Estimated by a model fitted to DFT

Within ML-estimated hybrid DFT (HSE06), zinc substituting for indium complexed with an interstitial fluorine atom in zinc blende indium monophosphide is found to have a binding energy (positive if they attract) (Zn_In(-1) + F_i(+1) → Zn_In–F_i(0)) of 0.61 eV. Within ML-estimated hybrid DFT (HSE06), an interstitial beryllium atom complexed with an interstitial fluorine atom in B3 aluminium arsenide is found to have a binding energy (positive if they attract) (Fermi level at the valence band's top) of 0.18 eV. Zinc substituting for gallium complexed with an interstitial carbon atom in β-gallium sesquioxide (space group #12) was studied in ML-predicted hybrid DFT (HSE06) (remark: shallow levels aren't counted), where its transition level above valence band (+3/+1) equals 0.44 eV. Boron substituting for silicon complexed with lutetium substituting for silicon in disilicon dinitride oxide (space group #36) was studied in ML-hybrid DFT (HSE06), where its binding energy (positive if they attract) (B_Si(-1) + Lu_Si(0) → B_Si–Lu_Si(-1)) equals 0.96 eV.